Estimates only: a machine-learned model predicted what each named method would give, and no value below is a calculation or measurement. Some random noise has been added.

At the ML-estimated HSE06 level, the binding energy of the complex for neutral pair from neutral constituents (positive = bound) for a defect pair of an Y substitutional and a vanadium interstitial in silicon-I is 2.15 eV.
Using ML-estimated HSE06, we find that the binding energy Eb (positive means attraction) for neutral pair from neutral constituents for the Zn_i–W_i complex in wurtzite gallium nitride is about 0.9 eV.
For the binding energy (positive if they attract) (between neutral defects) of interstitial Pd next to interstitial vanadium in 3C-SiC (F-43m), ML-estimated HSE06 yields about 2.21 eV.
According to ML-estimated r²SCAN, the work of separation after relaxation for the Pb(001)/Sn-terminated Zr2SnC(0001) interface with F at a coverage of 2/3 ML (remark: not checked against measurements) equals 0.7 J/m^2.
For a pair made of Ta in an interstitial position and a C dopant on a Se site in 2H-tungsten(IV) selenide, the binding energy E$_b$ for neutral pair from neutral constituents (positive if bound) at the ML-estimated HSE06 level of theory is 3.6 eV.
Turning to the Na_Si–Ru_Si center in diamond cubic Si (#227), the ML-estimated HSE06 association energy (> 0 is attractive) for neutral pair from neutral constituents amounts to 1.81 eV.
For N on the Se sublattice in the first coordination shell of Co occupying one Mo site in monolayer MoSe2, we find the ML-estimated HSE06 neutral-pair binding energy (positive when the pair is more stable than its separate neutral parts) to be about 0.86 eV.
In the ML-estimated r²SCAN+rVV10 description of the Sn(100)/ReB2(11-20) interface with 8.0 atoms/nm² of S (remark: this method has passed no lab check, and failed one on pairs that react), the work of separation (relaxed, with the impurity staying on whichever surface gives the lower energy) is 0.9 J/m^2.
As for interstitial Ni where TiN meets Si(110) (remark: an idealized interface), the bulk-to-interface segregation energy with ML-estimated r²SCAN comes out at about -2.04 eV.
For the relaxed work of separation (impurity left on the energetically preferred surface) for the Ta(110)/Pd2Si(10-11) interface with 1.2e15 atoms/cm² of B (remark: this method has passed no lab check, and failed one on pairs that react), the ML-estimated r²SCAN+rVV10 value is about 2.8 J/m^2.
